Ca6Al3GaP8 [Pnnm], at 300 K | ML-r²SCAN | median free path of the heat carriers 29 nm
Na₂NiGe₂Te₆ [I4/mcm, tetragonal], at 300 K | ML-r2SCAN+rVV10 | median free path of the heat carriers 7 nm
BaZn₃Ti₄O₁₂ [Im3̄, cubic], at 300 K | ML-r²SCAN | median free path of the heat carriers 4 nm
NaYSe₂ [R3̄m, rhombohedral], at 300 K | ML-r2SCAN+rVV10 | median free path of the heat carriers 16 nm
NdTaO₄ (neodymium tantalate) [C2/c, monoclinic], at 300 K | ML-r²SCAN | median free path of the heat carriers 18 nm
Mg2MnS3 [R-3c], at 300 K | ML-r²SCAN | median free path of the heat carriers 13 nm
MgCr(PO₄)₂ [C2/m, monoclinic], at 300 K | ML-r2SCAN+U | median free path of the heat carriers 24 nm
CoBTeO₆ [P4₂nm, tetragonal], at 300 K | ML-r²SCAN | median free path of the heat carriers 121 nm
Cs₂LiNbSe₄ [P1̄, triclinic], at 300 K | ML-r2SCAN+rVV10 | median free path of the heat carriers 7 nm
CaCN₃ [P3̄1m, trigonal], at 300 K | ML-r²SCAN | median free path of the heat carriers 17 nm
Sn4Bi2Te5Se3S5 [I4/m], at 300 K | ML-r2SCAN+rVV10 | median free path of the heat carriers 22 nm
Mg₂InSbTe₂ [R3m, rhombohedral], at 300 K | ML-r2SCAN+rVV10 | median free path of the heat carriers 90 nm